Rough figures, taken from calculations and perturbed at random

wurtzite AlN (P63mc), Si on Al's site next to Zn on Al's site / approximate HSE06 (remark: at or just beyond a band edge in HSE06) / transition level above valence band (0/-2) 5.94 eV
diamond cubic Si (Fd-3m), Au_Si substitution next to P substituting for Si / approximate HSE06 (remark: at or just beyond a band edge in HSE06) / ε(+2/+1) above the valence band maximum 0.16 eV